# Machine-learning estimates for possibly hypothetical materials (not calculations)

Within ML-r²SCAN+rVV10, the Pb (111)–caesium chloride-type RuSi (110) interface (remark: this method failed a lab check) is found to have a work of separation of 1.47 J/m².